These calculated values have been blurred a little, so none is exact

Q: What does approximate HSE06 give for one C atom in place of a host N atom adjacent to a single C atom replacing N in bulk hexagonal BN?
A: The stabilization energy of the pair in C_N(0) + C_N(+1) → C_N–C_N(+1) is 0.27 eV.

Q: What does approximate HSE06 give for Hf on Y's site next to a vacancy of O in cubic Y2O3 (Ia-3)?
A: The reaction energy gain for Hf_Y(+1) + v_O(0) → Hf_Y–v_O(+1) is 0.06 eV.

Q: What does approximate HSE06 give for W on the Hf site in Hf0.5Zr0.5O2 in hafnia's polar orthorhombic form, with Hf and Zr in alternate (001) planes (remark: some electrons of W_Hf(-3) may be the host's own)?
A: The transition level above valence band (-1/-3) is 4.82 eV.

Q: What does approximate HSE06 give for Pt occupying one Si site with S at a site normally held by Si as its nearest neighbour in diamond cubic Si (Fd-3m)?
A: The binding energy when E_F lies at the valence band's top is 0.86 eV.

Q: What does approximate HSE06 give for interstitial H with one Ca atom in place of a host Hf atom as its nearest neighbour in monoclinic HfO2 (P21/c) (remark: the host may rearrange around Ca_Hf–H_i(+2); the host may rearrange around Ca_Hf(0))?
A: The stabilization energy of the pair in Ca_Hf(0) + H_i(+1) + h⁺ → Ca_Hf–H_i(+2) is 0.2 eV.

Task: estimate the approximate HSE06 result for As on Te's site next to In on Cd's site in zinc-blende CdTe.
Answer: neutral-state association energy 1.94 eV

Task: estimate the approximate HSE06 result for the nearest-neighbour configuration of Mg occupying one Si site and one F atom in place of a host C atom in 4H-SiC.
Answer: energy of the +1/-1 transition above the valence band top 2.22 eV

Q: What does approximate HSE06 give for a complex of substitutional F on the O sublattice and N in place of one O atom in bixbyite Sc2O3?
A: The binding energy when E_F lies at mid-gap is 0.35 eV.

Task: estimate the approximate HSE06 result for Ca on the Al sublattice next to S on the N sublattice in wurtzite AlN.
Answer: defect-pair binding energy for Ca_Al(-1) + S_N(+1) → Ca_Al–S_N(0) 0.03 eV

Task: estimate the approximate r2SCAN result for vacancy-mediated O_C (V_C partner) [-1] in C (Fd-3m) (diamond-cubic, unpaired electrons: 3) (remark: The lowest form's or the saddle's largest moves, in the smaller cell and then in HSE06, add up to over 0.8 Å, so HSE06's value is less sure; If the spin changes on the way, to 1 unpaired electrons, the barrier in r2SCAN could be as low as 4.81 eV; If the spin changes on the way, to 1 unpaired electrons, the barrier in HSE06 could be as low as 5.16 eV).
Answer: migration barrier (in all three dimensions) 5.34 eV

Q: What does approximate HSE06 give for H at an interstitial site directly beside substitutional C on the O site in alpha-quartz SiO2?
A: The +1/0 transition level relative to the CBM (downward) is 6.52 eV.

Q: What does approximate HSE06 give for an extra F atom between lattice sites paired with O occupying one F site at nearest-neighbour distance in CaF2 (Fm-3m)?
A: The 0/-1 level relative to the VBM is 3.71 eV.